Estimates, from a fitted model

compound | ML-estimated lattice constant a [nm]
Bi1 Gd1 S6 Sr3 (space group #167) 1.014
Al10 La16 Si3 (space group #189) 0.921
P1 Ru2 W1 (space group #194) 0.5034